Estimates, from a fitted model

Columns: ML-estimated hardness [GPa]; ML-estimated Debye temperature [K]; ML-estimated formation enthalpy [eV atom⁻¹]
ErCu4Mo: 4.70 287 -0.08
MoTiTaNbLaN5: 13.5 509 -1.34
Hf0.1Nb0.9B2: 24.6 818 -0.77
AuSc3O6: 10.2 476 -2.99
Sn3B4 (Immm, #71): 9.3 422 0.06
Cd4Mo3 (Immm, #71): 2.37 282 0.17
IrZnAlNb: 7.5 333 -0.56
NbO12: 1.88 242 -0.46
Zn13Ce: 4.12 341 -0.20
Hf12N5: 10.0 314 -1.25
Ti6EuO13: 9.2 587 -3.36
Ti0.78Nb0.22C: 31.7 870 -0.94
Co3Al: 3.14 418 -0.25
AgNa2F3: 1.03 344 -2.32
Pt2SnV: 3.70 186 -0.47
NbBS: 8.9 486 -1.04
CsHfCuS3: 2.50 221 -1.47
Co5B2C: 11.3 490 -0.17
Zr1.44Co2Sn1.56: 8.9 396 -0.55
ZnH2S2 (P212121): 1.53 272 -0.52
Pr2LaZr4Si5: 7.3 352 -0.86
TaAl2As2: 5.5 340 -0.53
MnTb3B7: 17.7 612 -0.64
SrGa2Si5C3: 9.6 540 -0.14